| Formula | Symmetry | Case | Theory | Remark | Result |
|---|---|---|---|---|---|
| crystalline Ag3Nb on amorphous HfSiO4 | - | - | ML-r2SCAN | a learned potential made the glass; this method failed a lab check | effective work function (EWF) 4.2 eV |
| SnPbI4 | C2/m | - | ML-HSE06+D3 | - | predicted bandgap energy 2.4 eV |
| trigonal Mg4In2CN | P-3m1 | - | ML-r2SCAN | - | heat of formation -0.3 eV/atom |
| GaW/a-Al2O3 interface, interfacial oxygen 7 nm⁻² | - | - | ML-r2SCAN | a learned potential made the glass; this method failed a lab check | effective work function (EWF) 4.8 eV |
| Si0.125Ge0.875/ZnS0.1875Se0.8125 on GaAs(110) | - | - | ML-HSE06 + spin-orbit coupling | this method failed a lab check | VBO (Si0.125Ge0.875 − ZnS0.1875Se0.8125) 1.6 eV |
| orthorhombic Pb2SnO4 (lead orthostannate) | Pbam | - | ML-r2SCAN | - | shear modulus μ 21 GPa |
| In0.1875Al0.8125P–GaAs heterointerface grown on Ge(001) | - | - | ML-HSE06 + spin-orbit coupling | this method failed a lab check | VBO (In0.1875Al0.8125P − GaAs) -0.8 eV |
| tetragonal potassium lithium manganese sulfide (KLiMnS2) | I-4m2 | - | ML-r²SCANh | without LO-TO splitting | maximum zone-center phonon frequency (no LO-TO splitting) 404 cm⁻¹ |
| orthorhombic molybdenum manganese telluride (MoMnTe) | Pnma | (013) face | ML-r2SCAN | - | surface energy γ 0.5 J m-2 |
| triclinic Dy2Te4SO14 | P-1 | - | ML-r2SCAN | without LO-TO splitting | maximum zone-center phonon frequency (no LO-TO splitting) 1107 cm⁻¹ |
| interface between Au(111) and NaF(001) (rock salt structure) | - | - | ML-r²SCAN+rVV10 | this method failed a lab check | interface separation energy 0.4 J m-2 |
| trigonal Mg4Ti6Mn3Ga3Sn3 | P-3m1 | - | ML-r2SCAN | - | shear modulus μ 46 GPa |
| film of Sn on c-BN(001) | - | - | ML-r²SCAN with HSE06 band edges | this method failed a lab check | Schottky barrier to the conduction band 3.3 eV |
| monoclinic Al2In3Mo3Br2F23 (001) surface | P21/m | - | ML-r2SCAN | - | surface energy γ 0.3 J m-2 |
| tetragonal Cu2ZnGeS4 (CZGeS) | I-42m | - | ML-r²SCAN+rVV10 | - | isotopically pure average lattice thermal conductivity at 300 K (r2SCAN, BTE) 10 W/(m K) |
| monoclinic sodium indium arsenide (Na3InAs2) | P21/c | (20-1) face | ML-r2SCAN | - | adsorption energy of NH3 calculated with the r²SCAN functional -0.5 eV |